* orthorhombic Ca2Au3In (Fmmm), (120) slab: an ML model of the study of adsorption in HSE06 (starting from r²SCAN+rVV10's structures) hybrid-DFT (HSE06) adsorption energy for *O -0.42 eV
* triclinic La10Y2SiGe7 (P1), (01-1) slab: ML-RPBE ΔE_CO* (RPBE) -1.96 eV